Surrogate-model predictions

{"formula": "Te2SO7(010) (Pmn21)/PbTiO3(100) (Pm-3m)", "xc": "estimated r2SCAN+rVV10", "W_sep [J/m2]": 0.2}
{"formula": "Pd4Se(001) (P-421c)/Co(111) (Fm-3m)", "xc": "estimated r2SCAN+rVV10", "W_sep [J/m2]": 3.2}
{"formula": "V3Sn(100) (Pm-3n)/La2O2S(0001) (P-3m1)", "xc": "estimated r2SCAN+rVV10", "remark": "this method failed a lab check: work of separation", "W_sep [J/m2]": 1.56}
{"formula": "ScPt3(100) (Pm-3m)/Co2MnGe(111) (Fm-3m)", "xc": "estimated r2SCAN+rVV10", "W_sep [J/m2]": 4.37}
{"formula": "BaPd(010) (Cmcm)/TaAs(101) (I41md)", "xc": "estimated r2SCAN+rVV10", "W_sep [J/m2]": 1.69}
{"formula": "NiSi(011) (Pnma)/FeNi3(100) (Pm-3m)", "xc": "estimated r2SCAN+rVV10", "W_sep [J/m2]": 3.87}
{"formula": "TiAlN2(001) (P4/mmm) [rock salt (100)]/PbTe(100) (Fm-3m)", "xc": "estimated r2SCAN+rVV10", "remark": "this method failed a lab check: work of separation", "W_sep [J/m2]": 0.97}
{"formula": "YB2(11-20) (P6/mmm)/YSi2(10-10) (P6/mmm)", "xc": "estimated r2SCAN+rVV10", "W_sep [J/m2]": 2.55}
{"formula": "Ra(100) (Im-3m)/AlGaN2(100) (Pmc21) [wurtzite (11-20)]", "xc": "estimated r2SCAN+rVV10", "remark": "this method failed a lab check: work of separation", "W_sep [J/m2]": 1.27}
{"formula": "Fm-3m NdTe(100) on Fm-3m HfO2(111)", "xc": "estimated r2SCAN+rVV10", "remark": "this method failed a lab check: work of separation", "W_sep [J/m2]": 0.7}
{"formula": "ZrRu(111) (Pm-3m)/ZrNi3(0001) (P63/mmc)", "xc": "estimated r2SCAN+rVV10", "W_sep [J/m2]": 4.07}
{"formula": "BiOCl(001) (P4/nmm)/InSbS3(001) (Pnma)", "xc": "estimated r2SCAN+rVV10", "W_sep [J/m2]": 0.17}
{"formula": "I4/mmm ZrH2(101) on Cmcm HfSi2(010)", "xc": "estimated r2SCAN+rVV10", "W_sep [J/m2]": 2.64}
{"formula": "Pm-3m ZrIr3(111) on C2/m In2Ge2O7(110)", "xc": "estimated r2SCAN+rVV10", "remark": "this method failed a lab check: work of separation", "W_sep [J/m2]": 2.09}
{"formula": "Im-3m Ta(110) on Pm-3m ScRh3(100)", "xc": "estimated r2SCAN+rVV10", "W_sep [J/m2]": 6.33}
{"formula": "V2AlC(0001) (P63/mmc)/NbAs(001) (I41md)", "xc": "estimated r2SCAN+rVV10", "W_sep [J/m2]": 4.88}